# Values estimated by a neural network (not simulated directly)

We ran ML-r²SCAN shifted to the HSE06 gap on CsSr(N₃)₃ (C2/c) and found that its birefringence at a wavelength of 589 nm is 0.6.

When Na₂TiCr₂GeO₈ (Cm) is calculated with ML-r²SCAN shifted to the HSE06 gap, the birefringence at a wavelength of 589 nm is 0.13.

When B₁₀H₁₀Br₂O₃ (P2₁) is calculated with ML-r²SCAN+rVV10 shifted to the HSE06 gap, the birefringence at a wavelength of 589 nm is 0.10.

When NaGeP (P6₃mc) is calculated with ML-r²SCAN+rVV10 shifted to the HSE06 gap, the birefringence at a wavelength of 589 nm is 0.6.